Rough figures, taken from calculations and perturbed at random.

Approximate r²SCAN (VASP, relaxed) predicts the shift of the electron barrier for B_Si in the film at the a-Ti0.33Si0.67/Si interface (sample 3, site 2, neighbors: 3 Ti, 2 Si) to be about 0.02 eV.
The approximate r²SCAN (VASP, relaxed) data give the shift of the electron barrier for As for Si in plane 4 (site 3, with 4 Si as neighbours) at a contact of amorphous Ti0.50Si0.50 on Si, wide sample 1 as about -0.30 eV.
The approximate HSE06 (VASP, unrelaxed, k points: 2) functional places the shift of the electron barrier for P for Si in plane 4 (site 4, with 4 Si as neighbours) at a contact of amorphous Ti0.50Si0.50 on Si, sample 14 at -0.57 eV.
Within the approximate r²SCAN (VASP, relaxed) approximation, the shift of the electron barrier for S for Si in the film (site 1, with 2 Ti and 4 Si as neighbours) at a contact of amorphous Ti0.50Si0.50 on Si, sample 6 takes the value -0.06 eV.
If approximate r²SCAN (VASP, relaxed) is used for the As-doped a-Ti0.50(Si,Ge)0.50/Si0.5Ge0.5 contact (wide sample 1, dopant on Si site 1 in plane 4, coordination: 2 Ge + 2 Si), the resulting shift of the electron barrier is -0.4 eV.
Here the shift of the electron barrier for the P-doped a-Ti0.33Si0.67/Si contact (sample 1, dopant on Si site 1 in plane 5, with 4 Si neighbors) is given by approximate r²SCAN (VASP, unrelaxed, k points: 2) as about -1.05 eV.
Estimated shift of the electron barrier for the S-on-Ge defect in atomic layer 4 (site 5, next to 1 Ge and 3 Si atoms) of the Si0.5Ge0.5/amorphous Ti0.50(Si,Ge)0.50 junction, wide sample 3 (approximate HSE06+SOC): about -0.5 eV.
Property: shift of the electron barrier; system: In for Ge in the film (site 15, with 5 Ti, 2 Ge and 2 Si as neighbours) at a contact of amorphous Ti0.50(Si,Ge)0.50 on Si0.5Ge0.5, wide sample 4; approximate r²SCAN (VASP, unrelaxed, cutoff ev: 420, datasets: semicore, spin orbit: False) value: 0.0 eV.
The approximate r²SCAN (VASP, relaxed) shift of the electron barrier for Se replacing Si in the amorphous Ti0.50(Si,Ge)0.50 contact film on Si0.5Ge0.5 (site 20, 6 Ti and 1 Si neighbors, wide sample 9) is 0.09 eV.
